crystal  space group  functional  predicted smallest direct gap [eV]
strontium calcium zinc oxide (SrCaZnO3)  Imm2  ML-HSE06  3.85
BaMg3Be2WN6  P21  ML-r²SCANh  4.00
barium cobalt protactinium oxide (BaCoPaO6)  P312  ML-r²SCAN+U  1.00
uranium manganese zinc oxide (U2MnZn2O9)  P-1  ML-r²SCAN+U  1.32